Estimated by a model fitted to DFT

Q: What does estimated HSE06 give for the nearest-neighbour pair of Cu at a site normally held by Si and substitutional Ge on the Si site in α-quartz SiO2 (remark: shallow levels aren't counted)?
A: The ε(-2/-3) − E_V is 4.96 eV.

Task: estimate the ML-predicted HSE06 result for Lu in place of one Sn atom next to Sn substituting for O in rutile SnO2 (P42/mnm) (remark: shallow levels aren't counted).
Answer: transition level above valence band (0/-1) 2.81 eV

Q: What does ML-HSE06 give for a nearest-neighbor pair of a S atom occupying a Ge site and Cr at a Ge site in SiGe, ordered as zinc blende (the real alloy is random)?
A: The binding energy (positive if they attract) (Cr_Ge(0) + S_Ge(+1) → Cr_Ge–S_Ge(+1)) is 0.35 eV.

Q: What does ML-HSE06 give for Pd on Si's site next to interstitial Si in diamond cubic Si (Fd-3m)?
A: The binding energy associated with Pd_Si(0) + Si_i(0) → Pd_Si–Si_i(0) is 2.47 eV.

Q: What does ML-estimated r2SCAN give for the +3 state of the Co interstitial in rock-salt MgO?
A: The long-range migration barrier is 0.97 eV.

Task: estimate the ML-estimated r2SCAN result for the -1 state of B(i) in ZrO2 (P21/c) (monoclinic).
Answer: migration enthalpy 1.67 eV

Q: What does surrogate r2SCAN give for the interstitial Ti atom carrying total charge 0 in SiC (P63mc) (4H)?
A: The hopping barrier for long-range diffusion is 2.72 eV.

Q: What does ML-estimated HSE06 give for a complex of Ge occupying one Si site and the Cd_Si substitutional defect at nearest-neighbour separation in β-Si3N4 (remark: shallow levels aren't counted)?
A: The energy of the -1/-2 transition above the valence band top is 1.72 eV.

Q: What does ML-predicted HSE06 give for a complex of the Ti_Ga substitutional defect and C at an interstitial site at nearest-neighbour separation in beta-Ga2O3 (C2/m)?
A: The binding energy (attraction positive) for Ti_Ga(+1) + C_i(+2) → Ti_Ga–C_i(+3) is -0.78 eV.

Q: What does estimated HSE06 give for As on interstitial sites carrying total charge +1 in Al2O3 (θ-phase)?
A: The migration barrier is 0.46 eV.

Q: What does estimated HSE06 give for magnesium on the gallium site next to a missing gallium atom in wurtzite GaN (P63mc)?
A: The complex binding energy, Mg_Ga(-1) + v_Ga(-3) → Mg_Ga–v_Ga(-4) is -1.33 eV.

Task: estimate the surrogate HSE06 result for Lu substituting for Zn next to an O_i interstitial in InGaZnO4 (P2/m) (an ordered alloy) (remark: shallow levels aren't counted).
Answer: E(+1/-1) − E_VBM 2.11 eV

Task: estimate the estimated HSE06 result for the N_i defect and Ba on the Hf sublattice side by side in monoclinic HfO2 (remark: shallow levels aren't counted).
Answer: transition level above valence band (-3/-5) 4.17 eV

Task: estimate the ML-estimated HSE06 result for the Sb_Al substitutional defect and the Ag-on-La substitution on neighbouring sites in rhombohedral perovskite LaAlO3.
Answer: binding energy associated with Ag_La(0) + Sb_Al(+2) → Ag_La–Sb_Al(+2) 0.33 eV

Q: What does ML-r2SCAN give for diffusing Ta interstitials, q = 0 in Si2N2O (Cmc21) (orthorhombic)?
A: The hopping barrier for long-range diffusion is 0.98 eV.

Task: estimate the ML-estimated HSE06 result for Ge substituting for C as a nearest neighbour of a vacant C site in diamond (C).
Answer: binding energy (positive if they attract) (Ge_C(0) + v_C(+1) → Ge_C–v_C(+1)) 5.86 eV

Task: estimate the ML-estimated r2SCAN result for the +2 state of Pd_i in Cu2O (cuprite).
Answer: migration barrier 0.81 eV

Task: estimate the ML-predicted HSE06 result for the nearest-neighbour configuration of the As-on-N substitution and one As atom in place of a host N atom in wurtzite AlN (P63mc).
Answer: binding energy for As_N(0) + As_N(0) → As_N–As_N(0) 0.03 eV

Task: estimate the estimated r2SCAN result for the Hf_Sc–V_Sc complex with charge -2 in Sc2O3 (bixbyite).
Answer: hopping barrier for long-range diffusion 3.14 eV

Q: What does ML-predicted HSE06 give for one P atom in place of a host Hf atom as a nearest neighbour of the S-on-O substitution in zircon-type HfSiO4?
A: The binding energy (attraction positive) for P_Hf(+1) + S_O(+2) → P_Hf–S_O(+3) is 1.15 eV.

Q: What does estimated HSE06 give for a vacancy on the Ti sublattice adjacent to an extra Cr atom between lattice sites in tetragonal SrTiO3?
A: The binding energy, neutral complex from neutral partners is 5.08 eV.

Task: estimate the surrogate HSE06 result for a Ga_Y substitution beside Ag at an Y site in bixbyite Y2O3.
Answer: binding energy of the pair in charge state +1 0.91 eV

Task: estimate the surrogate HSE06 result for the first-neighbour pair formed by Sn at a site normally held by Ga and one Na atom in place of a host Ga atom in zinc-blende GaAs (F-43m) (remark: shallow levels aren't counted).
Answer: thermodynamic 0/-1 level above the valence band 0.09 eV

Task: estimate the ML-predicted HSE06 result for the Li_Mo-V_Mo pair in bulk 2H-MoS2.
Answer: charge-conserving binding energy for Li_Mo(0) + v_Mo(-1) → Li_Mo–v_Mo(-1) 2.14 eV

Task: estimate the ML-HSE06 result for the +3 state of I_O with a neighbouring V_O in BeO (P63mc) (wurtzite).
Answer: rate-limiting migration barrier 3.81 eV

Task: estimate the ML-HSE06 result for a complex of substitutional Sb on the Hf site and Fe occupying one Hf site at nearest-neighbour separation in HfZrO4 (Pc) (an ordered alloy) (remark: shallow levels aren't counted).
Answer: position of the -4/-5 level above the VBM 5.53 eV

Task: estimate the ML-HSE06 result for N migration by the interstitial mechanism in GeO2 (P42/mnm) (rutile, charge -3).
Answer: hopping barrier for long-range diffusion 1.61 eV

Q: What does surrogate HSE06 give for a single Mn interstitial paired with Ge at a site normally held by Zr at nearest-neighbour distance in zircon-type ZrSiO4 (remark: shallow levels aren't counted)?
A: The E_C − ε(-1/-2) is 0.95 eV.

Task: estimate the estimated HSE06 result for a vacant In site beside a Br_O substitution in bixbyite In2O3 (Ia-3) (remark: shallow levels aren't counted).
Answer: +1/0 charge-state transition energy above the VBM 1.66 eV

Q: What does ML-estimated r2SCAN give for interstitial Si, q = +4 in CaF2 (fluorite-type)?
A: The migration barrier is 2.45 eV.

Q: What does surrogate HSE06 give for the P_In-Sr_In pair in zinc-blende InP?
A: The binding energy (positive if they attract) (P_In(0) + Sr_In(-1) → P_In–Sr_In(-1)) is 0.43 eV.

Task: estimate the surrogate r2SCAN result for mobile interstitial As in the +1 charge state in GaP (zinc-blende).
Answer: hopping barrier for long-range diffusion 0.6 eV